# A fitted model's guesses for materials that may not exist (not calculations)

CuNiCoSnS4 (P21) was studied in ML-r2SCAN+rVV10 shifted to the HSE06 gap, where its absorption threshold for vertical transitions at α = 1 μm⁻¹ equals 1.57 eV.
Within ML-r2SCAN+U shifted to the HSE06 gap, PTaO4 (P21/c) is found to have an absorption threshold for vertical transitions at α = 1 μm⁻¹ of 2.47 eV.
Within ML-r2SCAN shifted to the HSE06 gap, monoclinic TaLaOF6 (P2_1, monoclinic) is found to have an absorption threshold for vertical transitions at α = 1 μm⁻¹ of 7.23 eV.
Within ML-r2SCAN+rVV10 shifted to the HSE06 gap, orthorhombic C5H4BrPaO3 (Pna2_1, orthorhombic) is found to have an absorption threshold for vertical transitions at α = 1 μm⁻¹ of 3.43 eV.
triclinic P18H16O4Se2 (P-1, triclinic) was studied in ML-r2SCAN+rVV10 shifted to the HSE06 gap, where its absorption threshold for vertical transitions at α = 1 μm⁻¹ equals 3.28 eV.
monoclinic CaTb2N8H16 (P2_1/c, monoclinic) was studied in ML-r2SCAN+rVV10 shifted to the HSE06 gap, where its absorption threshold for vertical transitions at α = 1 μm⁻¹ equals 4.50 eV.
Within ML-r2SCAN+rVV10 shifted to the HSE06 gap, triclinic H16C20NO5 (P-1, triclinic) is found to have an absorption threshold for vertical transitions at α = 1 μm⁻¹ of 3.16 eV.
Within ML-r2SCAN shifted to the HSE06 gap, BaPaTaO6 (P312) is found to have an absorption threshold for vertical transitions at α = 1 μm⁻¹ of 5.63 eV.
tetragonal ordered AgIn0.5Ga0.5S2 (I-42m, tetragonal) was studied in ML-r2SCAN+rVV10 shifted to the HSE06 gap, where its absorption threshold for vertical transitions at α = 1 μm⁻¹ equals 1.63 eV.
Within ML-r2SCAN+rVV10 shifted to the HSE06 gap, Rb2HgHCl5 (Cmc21) is found to have an absorption threshold for vertical transitions at α = 1 μm⁻¹ of 4.11 eV.
monoclinic Rh3CoMnCs3S9 (C2/m, monoclinic) was studied in ML-r2SCAN shifted to the HSE06 gap, where its absorption threshold for vertical transitions at α = 1 μm⁻¹ equals 1.58 eV.
Within ML-r2SCAN shifted to the HSE06 gap, magnetoplumbite-type barium hexagallate is found to have an absorption threshold for vertical transitions at α = 1 μm⁻¹ of 4.57 eV.